Machine-learning estimates, not calculations

crystal & space group & system & theory & result \\
\hline
β-silicon nitride & - & Lu–Ga complex (LuSi–GaN) & ML-HSE06 & pairing energy ((Ga$_\text{N}$-Lu$_\text{Si}$)$^{-}$ formed from Ga$_\text{N}^{0}$ + Lu$_\text{Si}^{-}$, energy released on pairing) 0.29 eV \\
magnesium oxide & - & C–Sc complex (C$_\text{i}$–Sc$_\text{Mg}$) & ML-predicted HSE06 & pairing energy ((Sc$_\text{Mg}$-C$_\text{i}$)$^{3+}$ formed from Sc$_\text{Mg}^{+}$ + C$_\text{i}^{2+}$, energy released on pairing) -0.85 eV \\
germanium & - & Te–In complex (TeGe–InGe) & ML-predicted HSE06 & pairing energy (Fermi level at the conduction band minimum, energy released on pairing) 0.89 eV \\
aluminum nitride & - & Li–vacancy complex (Li$_\text{i}$–V$_\text{N}$) & ML-HSE06 & pairing energy (Fermi level at the conduction band minimum, energy released on pairing) 2.75 eV \\
α-aluminum oxide & - & Sn–Ga complex (SnAl–GaAl) & ML-HSE06 & pairing energy (neutral defects, energy released on pairing) 0.03 eV \\
zinc blende SiGe & - & Sb–Ba complex (SbSi–BaSi), an ordered alloy & ML-estimated HSE06 & pairing energy ((Ba$_\text{Si}$-Sb$_\text{Si}$)$^{0}$ formed from Ba$_\text{Si}^{-}$ + Sb$_\text{Si}^{+}$, energy released on pairing) 0.27 eV \\
ZrSiO4 & I41/amd & P on Si's site next to interstitial Ni & ML-HSE06 & pairing energy (neutral defects, energy released on pairing) 1.01 eV \\
rutile germania & - & Na–Al complex (Na$_\text{i}$–Al$_\text{Ge}$) & ML-HSE06 & pairing energy (neutral defects, energy released on pairing) 4.03 eV \\
quartz (silica) & No. 154 & Lu–B complex (LuSi–BSi) & ML-predicted HSE06 & pairing energy ((B$_\text{Si}$-Lu$_\text{Si}$)$^{+}$ formed from B$_\text{Si}^{0}$ + Lu$_\text{Si}^{+}$, energy released on pairing) 1.77 eV \\
diamond cubic Si & Fd-3m & Pt on Si's site next to Sc on Si's site & surrogate HSE06 & pairing energy (neutral defects, energy released on pairing) 1.37 eV \\
carbon & No. 227 & O–B complex (O$_\text{i}$–B$_\text{C}$) & estimated HSE06 & pairing energy ((B$_\text{C}$-O$_\text{i}$)$^{3-}$ formed from B$_\text{C}^{-}$ + O$_\text{i}^{2-}$, energy released on pairing) -1.49 eV \\
tungstenite (tungsten disulfide) & No. 194 & H–Sn complex (H$_\text{i}$–Sn$_\text{W}$) & ML-HSE06 & pairing energy ((Sn$_\text{W}$-H$_\text{i}$)$^{-}$ formed from Sn$_\text{W}^{2-}$ + H$_\text{i}^{+}$, energy released on pairing) 1.53 eV \\
zinc-blende GaP & F-43m & Hf on Ga's site next to interstitial vanadium (V, which isn't a vacancy) & ML-estimated HSE06 & pairing energy (neutral defects, energy released on pairing) 0.54 eV \\
rhombohedral LAO & - & Ti–Cd complex (TiAl–CdAl) & ML-HSE06 & pairing energy (Fermi level in the middle of the gap, energy released on pairing) 0.27 eV \\
h-boron nitride & No. 194 & Cl–vacancy complex (Cl$_\text{i}$–V$_\text{B}$) & estimated HSE06 & pairing energy (Fermi level at the valence band maximum, energy released on pairing) 3.89 eV \\
gallium antimonide & - & F–F complex (F$_\text{i}$–F$_\text{i}$) & ML-predicted HSE06 & pairing energy ((F$_\text{i}$-F$_\text{i}$)$^{2-}$ formed from F$_\text{i}^{-}$ + F$_\text{i}^{-}$, energy released on pairing) -0.05 eV \\
wurtzite GaN & P63mc & Hf on Ga's site next to Mg on Ga's site & ML-predicted HSE06 & pairing energy ((Hf$_\text{Ga}$-Mg$_\text{Ga}$)$^{0}$ formed from Hf$_\text{Ga}^{+}$ + Mg$_\text{Ga}^{-}$, energy released on pairing) 0.54 eV \\
3C-silicon carbide & - & H–Se complex (H$_\text{i}$–Se$_\text{C}$) & ML-estimated HSE06 & pairing energy (neutral defects, energy released on pairing) 2.37 eV \\
HZO & No. 7 & N–Li complex (N$_\text{i}$–Li$_\text{Zr}$), an ordered alloy & ML-HSE06 & pairing energy (Fermi level at the conduction band minimum, energy released on pairing) -0.18 eV \\
hexagonal La2O3 & P-3m1 & Te on O's site next to interstitial vanadium (V, which isn't a vacancy) & surrogate HSE06 & pairing energy ((Te$_\text{O}$-vanadium$_\text{i}$)$^{2+}$ formed from Te$_\text{O}^{0}$ + vanadium$_\text{i}^{2+}$, energy released on pairing) 0.57 eV \\
beta-gallium(III) oxide & No. 12 & O–Co complex (O$_\text{i}$–Co$_\text{i}$) & ML-predicted HSE06 & pairing energy ((Co$_\text{i}$-O$_\text{i}$)$^{3+}$ formed from Co$_\text{i}^{2+}$ + O$_\text{i}^{+}$, energy released on pairing) -0.59 eV \\
2H-WSe2 & P63/mmc & O on Se's site next to Sb on W's site & ML-HSE06 & pairing energy ((O$_\text{Se}$-Sb$_\text{W}$)$^{-}$ formed from O$_\text{Se}^{0}$ + Sb$_\text{W}^{-}$, energy released on pairing) 0.21 eV \\
Si2N2O & Cmc21 & Zn on Si's site next to interstitial H & ML-HSE06 & pairing energy ((Zn$_\text{Si}$-H$_\text{i}$)$^{0}$ formed from Zn$_\text{Si}^{-}$ + H$_\text{i}^{+}$, energy released on pairing) 1.7 eV \\
cubic zinc sulphide & - & Y–Fe complex (YZn–FeZn) & ML-HSE06 & pairing energy ((Fe$_\text{Zn}$-Y$_\text{Zn}$)$^{+}$ formed from Fe$_\text{Zn}^{0}$ + Y$_\text{Zn}^{+}$, energy released on pairing) 0.2 eV \\
m-zirconium dioxide & - & N–Ba complex (NO–BaZr) & surrogate HSE06 & pairing energy ((Ba$_\text{Zr}$-N$_\text{O}$)$^{3+}$ formed from Ba$_\text{Zr}^{0}$ + N$_\text{O}^{3+}$, energy released on pairing) 2.92 eV \\
gallium arsenide & - & Si–Ca complex (SiAs–CaGa) & ML-HSE06 & pairing energy ((Ca$_\text{Ga}$-Si$_\text{As}$)$^{-}$ formed from Ca$_\text{Ga}^{-}$ + Si$_\text{As}^{-}$ + h⁺, energy released on pairing) -0.04 eV \\
monoclinic hafnia & - & Na–Ta complex (Na$_\text{i}$–Ta$_\text{Hf}$) & surrogate HSE06 & pairing energy ((Ta$_\text{Hf}$-Na$_\text{i}$)$^{+}$ formed from Ta$_\text{Hf}^{0}$ + Na$_\text{i}^{+}$, energy released on pairing) 0.19 eV \\
rutile (titanium dioxide) & - & Ni–Mg complex (Ni$_\text{i}$–Mg$_\text{Ti}$) & ML-predicted HSE06 & pairing energy ((Mg$_\text{Ti}$-Ni$_\text{i}$)$^{0}$ formed from Mg$_\text{Ti}^{2-}$ + Ni$_\text{i}^{2+}$, energy released on pairing) 0.44 eV \\
α-tin monoxide & No. 129 & Hf–Ga complex (HfSn–GaSn) & estimated HSE06 & pairing energy ((Ga$_\text{Sn}$-Hf$_\text{Sn}$)$^{+}$ formed from Ga$_\text{Sn}^{+}$ + Hf$_\text{Sn}^{0}$, energy released on pairing) 0.03 eV \\
HfSiO4 & I41/amd & Ba on Si's site next to W on Si's site & ML-HSE06 & pairing energy ((Ba$_\text{Si}$-W$_\text{Si}$)$^{3+}$ formed from Ba$_\text{Si}^{+}$ + W$_\text{Si}^{2+}$, energy released on pairing) -0.26 eV \\
cubic Y2O3 & Ia-3 & La on Y's site next to interstitial H & ML-estimated HSE06 & pairing energy ((La$_\text{Y}$-H$_\text{i}$)$^{+}$ formed from La$_\text{Y}^{0}$ + H$_\text{i}^{+}$, energy released on pairing) 0.02 eV \\
CuAu-I ordered InGaAs2 & P-4m2 & F on As's site next to a vacancy of In, an ordered alloy & ML-predicted HSE06 & pairing energy (Fermi level in the middle of the gap, energy released on pairing) 2.1 eV \\